Predictions of a model fitted to DFT for real and hypothetical materials

formula & space group & theory & estimated band gap [eV] \\
\hline
triclinic Ta$_{3}$VO$_{6}$(SeO$_{4}$)$_{4}$ & P1 & ML-HSE & 3.66 \\
orthorhombic Tl$_{2}$UV$_{2}$S$_{6}$ & I2$_{1}$2$_{1}$2$_{1}$ & ML-HSE & 1.39 \\